A fitted model's guesses for possibly hypothetical materials (not simulated directly).

crystal & functional & remark & predicted Tauc gap [eV] \\
\hline
silicon magnesium oxynitride glass (Mg/(Si+Mg) = 0.36, N/(N+O) = 0.34) & ML-r2SCAN with HSE06's shift & a learned potential made the glass; this method failed a lab check & 5.22 \\